# A fitted model's guesses for materials that may not exist

ML-r2SCAN meta-GGA run on amorphous Ti70Al23Ta7 oxide (remark: a learned potential made the glass) finished: formation energy = -2.8 eV/atom
ML-r²SCAN+D3 run on glassy Al–Te–Se (12 at.% Al, 49 at.% Te and 39 at.% Se) (remark: a learned potential made the glass) finished: formation energy = -0.1 eV/atom
ML-r2SCAN meta-GGA run on glassy SiSrAlOx (Si:Sr:Al = 53:43:4) (remark: a learned potential made the glass) finished: formation energy = -3.1 eV/atom
ML-r2SCAN meta-GGA run on glassy MgTiSiOx (Mg:Ti:Si = 52:43:5) (remark: a learned potential made the glass) finished: formation energy = -2.9 eV/atom
ML-r²SCAN+D3 run on amorphous Te69Ge8Se19Ga4 (remark: a learned potential made the glass) finished: formation energy = 0.0 eV/atom
ML-r²SCAN+D3 run on glassy As–Sb–Te (46 at.% As, 11 at.% Sb and 43 at.% Te) (remark: a learned potential made the glass) finished: formation energy = 0.1 eV/atom
ML-r2SCAN meta-GGA run on glassy Si-Ta-Mg-O-N (cation ratio Si:Ta:Mg = 81:14:5, N/(N+O) = 0.28) (remark: a learned potential made the glass) finished: formation energy = -2.3 eV/atom
ML-r²SCAN+D3 run on glassy Ge–Sb–S (14 at.% Ge, 17 at.% Sb and 69 at.% S) (remark: a learned potential made the glass) finished: formation energy = -0.2 eV/atom
ML-r2SCAN meta-GGA run on glassy Si-Ta-Al-O-N (cation ratio Si:Ta:Al = 68:21:11, N/(N+O) = 0.1) (remark: a learned potential made the glass) finished: formation energy = -2.7 eV/atom
ML-r2SCAN meta-GGA run on amorphous Si72Y21Ta7 oxynitride with 35% N (remark: a learned potential made the glass) finished: formation energy = -2.4 eV/atom
ML-r2SCAN meta-GGA run on amorphous Al62As38 oxynitride with 30% N (remark: a learned potential made the glass) finished: formation energy = -2.1 eV/atom
ML-r²SCAN+D3 run on glassy As–Sb–Te–Se (20 at.% As, 12 at.% Sb, 9 at.% Te and 59 at.% Se) (remark: a learned potential made the glass) finished: formation energy = 0.0 eV/atom
ML-r²SCAN+D3 run on amorphous Si25Ga6S69 (remark: a learned potential made the glass) finished: formation energy = -0.6 eV/atom
ML-r2SCAN meta-GGA run on glassy AlScTaOx (Al:Sc:Ta = 42:30:28) (remark: a learned potential made the glass) finished: formation energy = -3.2 eV/atom
ML-r2SCAN meta-GGA run on glassy Ga-Y-O-N (cation ratio Ga:Y = 58:42, N/(N+O) = 0.37) (remark: a learned potential made the glass) finished: formation energy = -2.2 eV/atom
ML-r²SCAN+D3 run on amorphous As43Si7Ga37Te13 (remark: a learned potential made the glass) finished: formation energy = -0.2 eV/atom
ML-r²SCAN+D3 run on glassy Al–As–Se–S (17 at.% Al, 61 at.% As, 18 at.% Se and 4 at.% S) (remark: a learned potential made the glass) finished: formation energy = -0.3 eV/atom
ML-r2SCAN meta-GGA run on amorphous Si63La21Ta16 oxide (remark: a learned potential made the glass) finished: formation energy = -3.1 eV/atom
ML-r2SCAN meta-GGA run on glassy silicon magnesium oxide (Mg/(Si+Mg) = 0.14) (remark: a learned potential made the glass) finished: formation energy = -2.9 eV/atom
ML-r²SCAN+D3 run on glassy Ge–Si–Te (7 at.% Ge, 8 at.% Si and 85 at.% Te) (remark: a learned potential made the glass) finished: formation energy = 0.1 eV/atom
ML-r2SCAN meta-GGA run on amorphous Si64Ta24Y12 oxynitride with 22% N (remark: a learned potential made the glass) finished: formation energy = -2.5 eV/atom
ML-r2SCAN meta-GGA run on glassy Y-Si-Al-Nb-O-N (cation ratio Y:Si:Al:Nb = 34:27:23:16, N/(N+O) = 0.4) (remark: a learned potential made the glass) finished: formation energy = -2.5 eV/atom
ML-r2SCAN meta-GGA run on glassy SiTaYOx (Si:Ta:Y = 62:28:10) (remark: a learned potential made the glass) finished: formation energy = -3.0 eV/atom
ML-r2SCAN meta-GGA run on glassy Si-Ta-O-N (cation ratio Si:Ta = 92:8, N/(N+O) = 0.12) (remark: a learned potential made the glass) finished: formation energy = -2.6 eV/atom
ML-r2SCAN meta-GGA run on amorphous Si60Ta16Sr15Ti9 oxynitride with 23% N (remark: a learned potential made the glass) finished: formation energy = -2.5 eV/atom
ML-r2SCAN meta-GGA run on glassy AlSiTaYOx (Al:Si:Ta:Y = 52:28:10:10) (remark: a learned potential made the glass) finished: formation energy = -3.1 eV/atom
ML-r²SCAN+D3 run on glassy Ge–Sb–S (11 at.% Ge, 29 at.% Sb and 60 at.% S) (remark: a learned potential made the glass) finished: formation energy = -0.2 eV/atom
ML-r²SCAN+D3 run on glassy Ga–Ge–Si–S (5 at.% Ga, 6 at.% Ge, 42 at.% Si and 47 at.% S) (remark: a learned potential made the glass) finished: formation energy = -0.4 eV/atom
ML-r²SCAN+D3 run on amorphous Ge36Sb15S44Te5 (remark: a learned potential made the glass) finished: formation energy = -0.1 eV/atom
ML-r2SCAN meta-GGA run on amorphous Ge92Sc8 oxide (remark: a learned potential made the glass) finished: formation energy = -2.2 eV/atom
ML-r²SCAN+D3 run on glassy Ge–Si–Te (22 at.% Ge, 32 at.% Si and 46 at.% Te) (remark: a learned potential made the glass) finished: formation energy = 0.1 eV/atom
ML-r2SCAN meta-GGA run on glassy aluminum lanthanum titanium silicon oxide (La/(Al+La+Ti+Si) = 0.17, Ti/(Al+La+Ti+Si) = 0.04, Si/(Al+La+Ti+Si) = 0.03) (remark: a learned potential made the glass) finished: formation energy = -3.3 eV/atom